# Output of a DFT surrogate for real and hypothetical materials (not simulated directly)

- NpNa₅S₅ (space group C2/m, #12): ML-HSE06 electronic dielectric constant 4.44
- Ag₄Sn₃As₄PtO₂₀ (space group P1̄, #2): ML-r2SCAN electronic dielectric constant 4.03
- GdSr₂As₃O₁₁ (space group P1̄, #2): ML-HSE06 electronic dielectric constant 3.01
- ZnAl₄Ba₃Se₇S₃ (space group P1, #1): ML-r²SCAN and r²SCAN+rVV10 electronic dielectric constant 4.87
- Sr3La3CuAu2N6 (space group P-3m1): ML-r2SCAN electronic dielectric constant 9.6
- Ge₂MnCrS₆ (space group P1̄, #2): ML-HSE06 electronic dielectric constant 7.28
- V₄Ni₄SrBaO₁₆ (space group I4̄c2, #120): ML-HSE06 electronic dielectric constant 4.09
- Zr₅Sr₂N₈ (space group Cm, #8): ML-r²SCANh electronic dielectric constant 7.19